Machine-learning estimates, not calculations

| compound | theory | remark | result |
|---|---|---|---|
| Amm2 KNbO3(100) on Fm-3m K2Te(110) | surrogate r2SCAN+rVV10 | - | work of separation (WoS) 0.23 J/m² |
| CsCl-type ThTe(110)/cubic SrS(100) interface | surrogate r2SCAN+rVV10 | this method failed a lab check: work of separation | work of separation (WoS) 0.67 J/m² |
| I4/mcm Ta2B(101) on Pm-3m FeNi3(100) | surrogate r2SCAN+rVV10 | - | work of separation (WoS) 4.62 J/m² |
| hexagonal Hf(0001)/cubic Sc3InN(100) interface | surrogate r2SCAN+rVV10 | - | work of separation (WoS) 2.88 J/m² |
| P4/mbm Nb3Si2(111) on P63/mmc Ti(10-10) | surrogate r2SCAN+rVV10 | - | work of separation (WoS) 4.68 J/m² |
| hexagonal Cd(0001)/L12 NbIr3(110) interface | surrogate r2SCAN+rVV10 | - | work of separation (WoS) 3.2 J/m² |
| Fm-3m KH(100) on Pm-3m SrZrO3(100) | surrogate r2SCAN+rVV10 | - | work of separation (WoS) 1.56 J/m² |
| tetragonal MgF2(101)/monoclinic Te2O5(001) interface | surrogate r2SCAN+rVV10 | - | work of separation (WoS) 0.98 J/m² |
| I4/mcm Zr2Si(101) on P-6m2 MoP(10-11) | surrogate r2SCAN+rVV10 | - | work of separation (WoS) 3.96 J/m² |
| rhombohedral Ni3S2(10-11)/tetragonal SrGa4(112) interface | surrogate r2SCAN+rVV10 | - | work of separation (WoS) 1.37 J/m² |
| α-Ga(001)/hexagonal SrPd5(11-21) interface | surrogate r2SCAN+rVV10 | - | work of separation (WoS) 3.07 J/m² |
| P63mc MgTe(11-20) on Fm-3m Ar(100) | surrogate r2SCAN+rVV10 | - | work of separation (WoS) 0.12 J/m² |
| Ni(111) deposited on α-MoB-type MoB(112) | surrogate r2SCAN+rVV10 | this method has passed no lab check, and failed one on pairs that react | interfacial cleavage energy 4.46 J/m² |
| Al(001) on OsO2(101) (rutile structure) | surrogate r2SCAN+rVV10 | this method has passed no lab check, and failed one on pairs that react | interfacial cleavage energy 3.6 J/m² |
| β-W(111)/hexagonal MoTe2(0001) interface | surrogate r2SCAN+rVV10 | this method failed a lab check: work of separation | work of separation (WoS) 1.96 J/m² |
| hexagonal Ni3N(11-21)/δ-Ni2Si(001) interface | surrogate r2SCAN+rVV10 | - | work of separation (WoS) 3.88 J/m² |
| Pmmn TaNi3(001) on C2/c Nb2O5(100) | surrogate r2SCAN+rVV10 | this method failed a lab check: work of separation | work of separation (WoS) 1.58 J/m² |
| hcp Er(10-10)/α-Ga(001) interface | surrogate r2SCAN+rVV10 | - | work of separation (WoS) 2.82 J/m² |
| tetragonal Sn(110)/cubic RhSi(111) interface | surrogate r2SCAN+rVV10 | - | work of separation (WoS) 2.42 J/m² |
| tetragonal MgF2(110)/cubic ScNiBi(110) interface | surrogate r2SCAN+rVV10 | - | work of separation (WoS) 1.07 J/m² |
| TaN(10-11) (P-62m)/tetragonal ZrH2(101) interface | surrogate r2SCAN+rVV10 | - | work of separation (WoS) 2.89 J/m² |
| cubic Fe(110)/cubic BP(100) interface | surrogate r2SCAN+rVV10 | this method failed a lab check: work of separation | work of separation (WoS) 3.8 J/m² |
| B2 YAg(110)/hexagonal ZrB2(11-20) interface | surrogate r2SCAN+rVV10 | - | work of separation (WoS) 2.97 J/m² |
| cubic ScNiBi(110)/rhombohedral RbSmO2(10-14) interface | surrogate r2SCAN+rVV10 | - | work of separation (WoS) 0.98 J/m² |